Machine-learning estimates for possibly hypothetical materials (not calculations):

We ran ML-r2SCAN+rVV10 on the CuAu(101)–LaInO3(100) interface (remark: this method failed a lab check) and found that its work of adhesion (capped at twice the metal surface energy) is 1.22 J/m².